Surrogate-model predictions

[ML-estimated r2SCAN+rVV10] PtSb(10-10) on ditungsten boride (001): work of separation = 3.4 J/m²
[ML-estimated r2SCAN+rVV10] I4/mcm Fe2B(101) on I4/mcm CuAl2(101): work of separation = 3.4 J/m²
[ML-estimated r2SCAN+rVV10] ditungsten boride (211) on Hf5Ge3(10-10): work of separation = 4.8 J/m²
[ML-estimated r2SCAN+rVV10] Pb(111) on OsO2(101) (rutile structure) (remark: this method has passed no lab check, and failed one on pairs that react): work of separation = 1.1 J/m²
[ML-estimated r2SCAN+rVV10] rhodium(100) on iron platinum (001): work of separation = 6.4 J/m²
[ML-estimated r2SCAN+rVV10] diplatinum silicide (100) on tantalum(100): work of separation = 4.5 J/m²
[ML-estimated r2SCAN+rVV10] scandium niobate (11-1) on lithium antimonide (110): work of separation = 0.9 J/m²
[ML-estimated r2SCAN+rVV10] scandium monosilicide (010) on dicopper tin trisulfide (010) (remark: this method failed a lab check: work of separation): work of separation = 2 J/m²
[ML-estimated r2SCAN+rVV10] film of platinum(001) on lithium gallate (100) (remark: this method failed a lab check: a work of adhesion's change between two substrates): work of separation = 2 J/m²
[ML-estimated r2SCAN+rVV10] Im-3m Li(110) on I4/m Ba2CaWO6(112) (remark: this method failed a lab check: work of separation): work of separation = 1.5 J/m²
[ML-estimated r2SCAN+rVV10] zinc tin antimonide (100) on AlGaAs2(001) [zincblende (100)]: work of separation = 0.7 J/m²
[ML-estimated r2SCAN+rVV10] lanthanum monoselenide (100) on YNi2(111): work of separation = 1.8 J/m²